Wherever a method is named below, the value is a machine-learned estimate of what it would give, not a calculation or measurement. Some random noise has been added.

In the surrogate r2SCAN description of the manganese interstitial at the SiGe(110) face beneath a layer of Zr₂Si (remark: an idealized interface), the segregation energy (minimum dopant energy over interface sites minus its energy within the semiconductor) is -2.33 eV.
Checked the surrogate r2SCAN dopant segregation energy (best interface site relative to the semiconductor interior, negative if the interface is preferred) for one oxygen atom in an interstitial position at the Sr/Si(100) interface (remark: an idealized interface) and got -2.49 eV.
Density functional theory with surrogate r2SCAN puts the segregation energy (energy change on moving the dopant from inside the semiconductor to its most stable interface site) for a single fluorine interstitial at the MoIr₃/SiGe(100) interface (remark: an idealized interface) at about -1.0 eV.
We consider carbon occupying one Si site at the junction of ZrGe and SiGe(110) (remark: an idealized interface), for which the surrogate r2SCAN bulk-to-interface segregation energy is -0.65 eV.
Entry for one molybdenum atom in an interstitial position placed at the YSi-on-SiGe(110) interface (remark: an idealized interface): surrogate r2SCAN best-site segregation energy = about -1.4 eV.
This section concerns the ruthenium interstitial at the boundary between Si(110) and a film of Lu (hcp) (remark: an idealized interface), whose segregation energy (final minus initial energy as the dopant leaves the semiconductor interior for the best interface site) in surrogate r2SCAN is -3.06 eV.
Using surrogate r2SCAN, we find that the segregation energy (negative when the best interface site is more stable than a site inside the semiconductor) for indium substituting for Si at the boundary between Si(100) and a film of NbC (remark: an idealized interface) is -1.16 eV.
The predicted segregation energy per dopant atom for a single boron atom replacing Si sitting between the Y₅Ge₃ film and the Si(100) surface (remark: an idealized interface), using surrogate r2SCAN, is -0.51 eV.
The surrogate r2SCAN segregation energy per atom (most stable interface position minus a position inside the semiconductor) for beryllium on a host lattice site at the interface between Sr₅Ge₃ and Si(110) (remark: an idealized interface) is -1.96 eV.
Note on sulfur occupying one Si site sitting between the K film and the Si(100) surface (remark: an idealized interface): segregation energy (best interface site versus semiconductor bulk, negative values favour pile-up) with surrogate r2SCAN is -2.5 eV.
If surrogate r2SCAN is used for silicon at a site normally held by Ge placed at the Os (hcp)-on-Ge(100) interface (remark: an idealized interface), the resulting interfacial segregation energy (energy at the preferred interface site, taking the semiconductor interior as zero) is -0.45 eV.
The table lists the surrogate r2SCAN best-site segregation energy for substitutional bismuth on the Si site at the plane of contact between ScAg (relaxed from COD 1509537) and SiGe(100) (remark: an idealized interface) as about -1.30 eV.
Applied to selenium substituting for Si sitting between the Fe₃Si film and the SiGe(110) surface (remark: an idealized interface), surrogate r2SCAN gives the segregation energy (minimum dopant energy over interface sites minus its energy within the semiconductor) as -2.55 eV.
Turning to an extra scandium atom between lattice sites located at the Ge(100)/a-PrYO₃ boundary (remark: an idealized interface; a learned potential made the glass), the surrogate r2SCAN dopant segregation energy (positive if the dopant prefers the semiconductor interior to every interface site) amounts to -3.40 eV.
When tellurium at a site normally held by Ge at the interface of Cr₃Ge on Ge(111) (remark: an idealized interface) is treated with surrogate r2SCAN, the segregation energy per atom (most stable interface position minus a position inside the semiconductor) is -2.1 eV.
Our surrogate r2SCAN estimate of the best-site segregation energy for antimony on a host lattice site at the interface of Si(100) with an overlayer of Zr₅Ge₃ (Mn5Si3 type) (remark: an idealized interface) is -0.8 eV.
For a single nitrogen interstitial at the Si(110) face beneath a layer of Ti₃Cu₄ (relaxed from COD 1525233) (remark: an idealized interface), the segregation energy (negative when the best interface site is more stable than a site inside the semiconductor) expected from surrogate r2SCAN is -2.7 eV.
